Output of a DFT surrogate (not simulated directly).

Q: What does ML-DFT (r2SCAN) give for Al19B6Fe75 metallic glass (remark: a learned potential made the glass)?
A: The formation energy E_f is -0.01 eV atom⁻¹.

Task: estimate the ML-r2SCAN+rVV10 result for amorphous Sn18Se75Te7 (remark: a learned potential made the glass).
Answer: formation energy E_f -0.09 eV atom⁻¹

Q: What does ML-r2SCAN+rVV10 give for amorphous Ti62Zn38 oxide (remark: a learned potential made the glass)?
A: The formation energy E_f is -2.81 eV atom⁻¹.

Task: estimate the ML-r2SCAN+rVV10 result for a-Ge21P27S52 (remark: a learned potential made the glass).
Answer: formation energy E_f -0.17 eV atom⁻¹

Task: estimate the ML-r2SCAN+rVV10 result for amorphous Sn45Nb30In25 oxide (remark: a learned potential made the glass).
Answer: formation energy E_f -2.13 eV atom⁻¹

Q: What does ML-r2SCAN+rVV10 give for a-Hf0.49Si0.45W0.06O2.06 (remark: a learned potential made the glass)?
A: The formation energy E_f is -3.23 eV atom⁻¹.

Task: estimate the ML-r2SCAN+rVV10 result for amorphous Si90Al5B5 oxide (remark: a learned potential made the glass).
Answer: formation energy E_f -2.96 eV atom⁻¹

Task: estimate the ML-r2SCAN+rVV10 result for a-Hf12S8Sb69Te11 (remark: a learned potential made the glass).
Answer: formation energy E_f -0.14 eV atom⁻¹

Task: estimate the ML-DFT (r2SCAN) result for B20Co5La64Ti11 metallic glass (remark: a learned potential made the glass).
Answer: formation energy E_f 0.01 eV atom⁻¹

Task: estimate the ML-r2SCAN+rVV10 result for amorphous Cr41Al35Hf24 oxynitride with 7% N (remark: a learned potential made the glass).
Answer: formation energy E_f -2.84 eV atom⁻¹

Task: estimate the ML-r2SCAN+rVV10 result for a-Ta0.5Bi0.25Si0.15La0.1O2.075 (remark: a learned potential made the glass).
Answer: formation energy E_f -2.78 eV atom⁻¹

Task: estimate the ML-r2SCAN+rVV10 result for a-In0.52Sn0.43Zr0.05O1.74 (remark: a learned potential made the glass).
Answer: formation energy E_f -1.87 eV atom⁻¹

Task: estimate the ML-r2SCAN+rVV10 result for amorphous Ge25Sb24Se51 (remark: a learned potential made the glass).
Answer: formation energy E_f -0.13 eV atom⁻¹

Task: estimate the ML-DFT (r2SCAN) result for Al8B31Ni61 metallic glass (remark: a learned potential made the glass).
Answer: formation energy E_f -0.23 eV atom⁻¹

Task: estimate the ML-r2SCAN+rVV10 result for a-Ge4Sb35Te61 (remark: a learned potential made the glass).
Answer: formation energy E_f 0.01 eV atom⁻¹

Task: estimate the ML-r2SCAN+rVV10 result for a-La0.71Ba0.24Ti0.05O1.405 (remark: a learned potential made the glass).
Answer: formation energy E_f -3.50 eV atom⁻¹

Task: estimate the ML-r2SCAN+rVV10 result for amorphous As58Mg42 oxide (remark: a learned potential made the glass).
Answer: formation energy E_f -2.10 eV atom⁻¹

Task: estimate the ML-r2SCAN+rVV10 result for a-Ti0.45Zr0.28Al0.27O1.865 (remark: a learned potential made the glass).
Answer: formation energy E_f -3.39 eV atom⁻¹

Task: estimate the ML-r2SCAN+rVV10 result for amorphous Sb36Si11Ge8Te45 (remark: a learned potential made the glass).
Answer: formation energy E_f 0.05 eV atom⁻¹

Q: What does ML-r2SCAN+rVV10 give for a-La0.43Al0.31Mg0.22Si0.04OxNy (N/(N+O) = 0.22) (remark: a learned potential made the glass)?
A: The formation energy E_f is -2.89 eV atom⁻¹.

Q: What does ML-r2SCAN+rVV10 give for a-Hf0.37Al0.34Zr0.29OxNy (N/(N+O) = 0.05) (remark: a learned potential made the glass)?
A: The formation energy E_f is -3.44 eV atom⁻¹.

Q: What does ML-DFT (r2SCAN) give for B14Co71Fe11La4 metallic glass (remark: a learned potential made the glass)?
A: The formation energy E_f is 0.04 eV atom⁻¹.

Q: What does ML-r2SCAN+rVV10 give for a-Ag50Sb27Se6Te17 (remark: a learned potential made the glass)?
A: The formation energy E_f is 0.09 eV atom⁻¹.

Q: What does ML-r2SCAN+rVV10 give for a-Si0.79Sr0.16B0.05OxNy (N/(N+O) = 0.4) (remark: a learned potential made the glass)?
A: The formation energy E_f is -2.20 eV atom⁻¹.